Machine-learning estimates, not calculations

crystal, system, theory, binding energy (positive if they attract) (P_Si(+1) + Mn_i(+2) → P_Si–Mn_i(+3)) [eV]
4H-SiC, P on the Si site next to interstitial Mn, ML-predicted HSE06, -0.95